Machine-learning estimates, not calculations

We ran ML-HSE06 on the Ti_Ga-Ga_i pair in β-Ga2O3 and found that its binding energy when E_F lies at the conduction band's bottom is 0.29 eV.
When the Cl-on-Si substitution with an interstitial C atom as its nearest neighbour in 4H-SiC is calculated with surrogate HSE06, the binding energy (attraction positive) for Cl_Si(+1) + C_i(0) → Cl_Si–C_i(+1) is 3.93 eV.
When a complex of C substituting for O and a K atom at an interstitial site in m-HfO2 is calculated with ML-estimated HSE06, the neutral complex dissociation energy is 3.31 eV.
We ran ML-predicted HSE06 on interstitial H next to interstitial Na in monoclinic ZrO2 [P21/c] and found that its binding energy (positive if they attract) (between neutral defects) is 2.62 eV.
When the F_i defect as a nearest neighbour of one S atom in place of a host O atom in α-Al2O3 is calculated with surrogate HSE06, the binding energy (positive if they attract) (S_O(+1) + F_i(0) → S_O–F_i(+1)) is 2.42 eV.
We ran ML-HSE06 on Te on Si's site next to interstitial Li in Si-I and found that its binding energy associated with Te_Si(0) + Li_i(+1) → Te_Si–Li_i(+1) is 0.43 eV.
When a nearest-neighbor pair of Sr on the Si site and a P_Si substitution in beta-Si3N4 [P63/m] is calculated with estimated HSE06, the binding energy associated with P_Si(-1) + Sr_Si(-2) → P_Si–Sr_Si(-3) is -0.02 eV.
When a complex of As on the O site and a Be atom occupying a Sn site in cassiterite (SnO2) is calculated with ML-predicted HSE06, the fixed-charge binding energy for As_O(+3) + Be_Sn(0) → As_O–Be_Sn(+3) is 5.38 eV.